{"compound": "Zn0.6875Cd0.3125Se/Hg0.4375Cd0.5625S heterojunction, (110) orientation, at the in-plane lattice constant of AlP", "method": "ML-HSE06 + SOC", "remark": "this method failed a lab check", "Ec(Hg0.4375Cd0.5625S) - Ec(Zn0.6875Cd0.3125Se) [eV]": -0.91}
{"compound": "C22H24N2O6", "space_group": "P-1", "method": "ML-r²SCANh", "static relative permittivity": 3.99}
{"compound": "cubic PbTe(100)/cubic Si(100) interface", "method": "ML-r²SCAN+rVV10", "remark": "this method failed a lab check", "interfacial work of separation [J/m²]": 1.10}
{"compound": "Zr2Ni3Si5", "space_group": "Ibam", "method": "ML-r2SCAN meta-GGA", "ħω_p [eV]": 2.50}